Surrogate-model predictions

SrHfO3(001) deposited on cubic CsPbBr3(110) by estimated r2SCAN+rVV10 -> ideal work of separation 0.97 J/m^2
Ge(111) deposited on CaNb2O4(010) by estimated r2SCAN+rVV10 -> ideal work of separation 1.38 J/m^2
Na2PtO2(011) deposited on MgV2O6(001) by estimated r2SCAN+rVV10 -> ideal work of separation 0.87 J/m^2
CuAu(101) deposited on orthorhombic perovskite-type NaTaO3(001) by estimated r2SCAN+rVV10 (remark: this method failed a lab check: a work of adhesion's change between two substrates) -> ideal work of separation 0.7 J/m^2
ZrTe(10-10) deposited on ZnSe(100) by estimated r2SCAN+rVV10 (remark: this method failed a lab check: work of separation) -> ideal work of separation 0.32 J/m^2
PtCoO2(01-12) deposited on Ta2C(0001) by estimated r2SCAN+rVV10 -> ideal work of separation 4.45 J/m^2
Pt3Si(11-1) deposited on Sr(0001) by estimated r2SCAN+rVV10 -> ideal work of separation 2.96 J/m^2
TaNi2(110) deposited on NiSb(10-10) by estimated r2SCAN+rVV10 -> ideal work of separation 2.76 J/m^2
C2/c MgGeO3(110) on C2/c Ba2ZnO3(001) by estimated r2SCAN+rVV10 -> ideal work of separation 1.34 J/m^2
I4/mmm Pt2Si(112) on R-3m KErS2(10-14) by estimated r2SCAN+rVV10 (remark: this method failed a lab check: work of separation) -> ideal work of separation 1.04 J/m^2
Ag(111) deposited on YF3(010) by estimated r2SCAN+rVV10 (remark: this method failed a lab check: work of separation) -> ideal work of separation 0.38 J/m^2
FePd(001) deposited on Nb4O5(100) by estimated r2SCAN+rVV10 -> ideal work of separation 3.92 J/m^2
Fm-3m Yb(100) on Pm-3n Mo3Si(100) by estimated r2SCAN+rVV10 -> ideal work of separation 2.58 J/m^2
ZrPtGe(100) deposited on CuAl2(101) by estimated r2SCAN+rVV10 -> ideal work of separation 3.36 J/m^2
PtSi(101) deposited on Au(110) by estimated r2SCAN+rVV10 -> ideal work of separation 2.65 J/m^2
PdGe(111) deposited on RbHoO2(10-11) by estimated r2SCAN+rVV10 (remark: this method failed a lab check: work of separation) -> ideal work of separation 1.07 J/m^2